Neural-network predictions for possibly hypothetical materials

Q: What does ML-r2SCAN meta-GGA give for Mg2GeSiP4 (space group Pm)?
A: The electron band mass is 0.244 m_0.

Task: estimate the ML-r2SCAN+rVV10 result for ordered CdSe0.75S0.25 (space group Pmm2, orthorhombic).
Answer: electron band mass 0.117 m_0

Task: estimate the ML-r2SCAN+rVV10 result for C14H12BrNO (space group P-1).
Answer: electron band mass 6.0 m_0

Task: estimate the ML-r2SCAN+rVV10 result for Ge2P2Se6 (space group R-3, rhombohedral).
Answer: electron band mass 0.42 m_0

Q: What does ML-r2SCAN+rVV10 give for Cd3Te2Br2 (space group P42/nmc, tetragonal)?
A: The electron band mass is 0.207 m_0.

Task: estimate the ML-r2SCAN+rVV10 result for SeOF2 (space group Pca21, orthorhombic).
Answer: electron band mass 1.86 m_0

Task: estimate the ML-r2SCAN+rVV10 result for Li2CaOS (space group P63/mmc, hexagonal).
Answer: electron band mass 0.63 m_0

Q: What does ML-r2SCAN+rVV10 give for La4Zn3Si22SnH30O7 (space group P-1, triclinic)?
A: The electron band mass is 1.34 m_0.

Q: What does ML-r2SCAN meta-GGA give for Rb2GeTe3O12 (space group R-3m, rhombohedral)?
A: The electron band mass is 0.32 m_0.

Task: estimate the ML-r2SCAN+rVV10 result for C9H15GdO12 (space group Cc).
Answer: electron band mass 10.3 m_0

Q: What does ML-r2SCAN+rVV10 give for KBaSb (space group F-43m)?
A: The electron band mass is 0.45 m_0.

Task: estimate the ML-r2SCAN meta-GGA result for CsTl2YF6 (space group R-3, rhombohedral).
Answer: electron band mass 0.70 m_0

Task: estimate the ML-r2SCAN meta-GGA result for Y4SiO8 (space group R-3c, rhombohedral).
Answer: electron band mass 1.21 m_0

Task: estimate the ML-r2SCAN+rVV10 result for Cu8SnS6 (space group P-3m1, trigonal).
Answer: electron band mass 0.34 m_0

Task: estimate the ML-r2SCAN meta-GGA result for Li2CeP2 (space group P-3m1, trigonal).
Answer: electron band mass 21.7 m_0

Task: estimate the ML-HSE06 with spin-orbit coupling where it matters, over all directions result for CaZnSbF (space group P2/c, monoclinic).
Answer: electron band mass 0.31 m_0

Q: What does ML-r2SCAN meta-GGA give for Y8Si3GeO20 (space group P-4, tetragonal)?
A: The electron band mass is 0.75 m_0.

Q: What does ML-r2SCAN meta-GGA give for LiBe4As3 (space group R3m)?
A: The electron band mass is 0.37 m_0.

Task: estimate the ML-r2SCAN+U result for BaZnCo6O11 (space group R-3m, rhombohedral).
Answer: electron band mass 1.88 m_0

Q: What does ML-r2SCAN meta-GGA give for AgPbF6 (space group P-1, triclinic)?
A: The electron band mass is 13.3 m_0.

Q: What does ML-r2SCAN+rVV10 give for C11H11BrO2S (space group P-1, triclinic)?
A: The electron band mass is 5.8 m_0.

Task: estimate the ML-r2SCAN meta-GGA result for Ca4ZrN4 (space group P-1, triclinic).
Answer: electron band mass 0.46 m_0

Q: What does ML-r2SCAN meta-GGA give for BaSr3Si4O12 (space group I4mm, tetragonal)?
A: The electron band mass is 0.49 m_0.

Task: estimate the ML-r2SCAN+rVV10 result for Cd(H2PO3)2·H2O (space group P-1, triclinic).
Answer: electron band mass 1.51 m_0

Task: estimate the ML-r2SCAN+rVV10 result for Cs2Ag2PbBr6 (space group C2/m, monoclinic).
Answer: electron band mass 0.52 m_0

Task: estimate the ML-r2SCAN meta-GGA result for cubic CuRh2O4.
Answer: electron band mass 3.2 m_0

Q: What does ML-r2SCAN+U give for Mg2WSO6 (space group P21/c, monoclinic)?
A: The electron band mass is 2.74 m_0.

Q: What does ML-r2SCAN meta-GGA give for KNaY2O4 (space group Cmcm, orthorhombic)?
A: The electron band mass is 0.72 m_0.

Task: estimate the ML-r2SCAN meta-GGA result for K2La(BrO3)5·2H2O (space group Fdd2, orthorhombic).
Answer: electron band mass 5.0 m_0

Q: What does ML-r2SCAN+U give for Ba3Sb2O5Cl2 (space group I4/mmm, tetragonal)?
A: The electron band mass is 0.38 m_0.

Q: What does ML-r2SCAN+rVV10 give for Ti4H2O4N2 (space group P21/c, monoclinic)?
A: The electron band mass is 2.04 m_0.

Q: What does ML-r2SCAN meta-GGA give for Ac2ScGaO6 (space group R-3, rhombohedral)?
A: The electron band mass is 1.23 m_0.